Estimates, from a fitted model

For each compound: ML-estimated heat of formation [eV/atom]; ML-estimated coefficient of linear thermal expansion [10⁻⁶/K]; ML-estimated bulk modulus [GPa]; ML-estimated highest phonon frequency [cm⁻¹]; ML-estimated volume per atom [Å³]
Rb6SrTi3I20 is -1.3 35.6 12 217 41.9
La2Cl5 is -2.6 21.2 36 248 27.3
MnRuO4 is -1.5 6.7 210 730 10.12
SnIr2O6 is -1.2 4.6 260 767 11.09
NbBi is -0.08 9.9 90 212 22.6
Dy5P2 is -1.0 11.2 68 262 25.3
VSi3Ni is -0.41 10.0 160 463 13.04
bismuth selenide chloride is -0.67 20.4 30 227 27.4
Cs2Mn3O7 (P-1) is -2.0 14.8 56 754 15.95
YPdTi3 is -0.33 11.0 100 274 19.22
Ce4Si3 is -0.75 11.9 58 316 26.4
sodium hexafluoroplatinate(IV) is -2.3 28.5 34 616 12.99
Zn7Pt3 is -0.44 13.8 130 227 15.37
Pt5Te2 is -0.15 9.9 130 210 18.38
dithallium trisulfide is -0.24 20.7 24 386 25.8
Ho2Te3 is -1.6 12.2 44 157 32.6